Estimates for ideal, clean interfaces

| crystal | theory | remark | interfacial work of separation [J/m^2] |
|---|---|---|---|
| TiSi2(010) [Fddd]/PdHg(110) [P4/mmm] | estimated r²SCAN+rVV10 | - | 2.33 |
| HfSiO4(101) [I4_1/amd]/P(010) [Cmce] | estimated r²SCAN+rVV10 | - | 0.55 |
| I-42d CuGaS2(103) on Cmcm CaSO4(010) | estimated r²SCAN+rVV10 | - | 0.34 |
| Ta3Al2C(100) [P4_132]/GeS(100) [Pnma] | estimated r²SCAN+rVV10 | this method failed a lab check: work of separation | 1.91 |
| I4/mmm TiH2(112) on I41md TaAs(001) | estimated r²SCAN+rVV10 | - | 3.13 |
| P-42m AgIn5Se8(001) on P63/mmc InGaO3(11-20) | estimated r²SCAN+rVV10 | - | 0.63 |
| Fd-3m LaRh2(100) on I-42m Cu2WS4(001) | estimated r²SCAN+rVV10 | this method failed a lab check: work of separation | 1.73 |
| SiO2(100) [I-42d]/FeSe2(010) [Pnnm] | estimated r²SCAN+rVV10 | - | 1.6 |
| Pnma Bi2S3(100) on I-42d CdGeAs2(100) | estimated r²SCAN+rVV10 | - | 0.54 |
| Cmcm NbB(010) on Ia-3 Lu2O3(100) | estimated r²SCAN+rVV10 | this method failed a lab check: work of separation | 1.65 |
| Hf2Ge(101) [I4/mcm]/Ti2AlN(0001) [P6_3/mmc] | estimated r²SCAN+rVV10 | - | 3.78 |
| Fe(110) [Im-3m]/TiGa3(101) [I4/mmm] | estimated r²SCAN+rVV10 | - | 3.84 |
| Sn(100) [I4_1/amd]/ZnIn2Se4(001) [I-4] | estimated r²SCAN+rVV10 | this method failed a lab check: work of separation | 0.81 |
| R-3m Y2C(0001) on P-31m PbSb2O6(11-20) | estimated r²SCAN+rVV10 | this method failed a lab check: work of separation | 4.72 |
| TaIr3(100) [Pm-3m]/ZnGa2O4(100) [Fd-3m] | estimated r²SCAN+rVV10 | this method failed a lab check: work of separation | 3.12 |
| MoGe2(100) [Pnma]/PdAs2(100) [Pa-3] | estimated r²SCAN+rVV10 | - | 2.08 |